Estimated by a model fitted to DFT

{"formula": "AgMg (110) coating on rock salt-type KBr (001)", "xc": "ML-predicted r2SCAN+rVV10", "remark": "this method failed a lab check: a work of adhesion's change between two substrates", "work of separation [J/m²]": 0.35}